A fitted model's guesses for real and hypothetical materials (not first-principles results).

With ML-DFT-HSE06, we obtain for a Tl_Hf center in HfO₂ [P2₁/c] (remark: further charges may be stable) an E(0/1-) - E_VBM of 0.89 eV.
Calculations on an Ag_Sr center in Ag₂SrTiO₄ [I4̄] with ML-DD-RSH-CAM (remark: further charges may be stable) yield an E(0/1-) - E_VBM of 1.62 eV.
Calculations on a N_O center in CaFe2O4-type SrY₂O₄ with ML-r2SCAN with HSE06 band edges (remark: further charges may be stable) yield an E(0/1-) - E_VBM of 2.15 eV.
Calculations on a Te_Sn center in CaSn₂Te₃ [I4/mmm] with ML-DFT-HSE06 (remark: further charges may be stable) yield an E(0/1-) - E_VBM of 0.26 eV.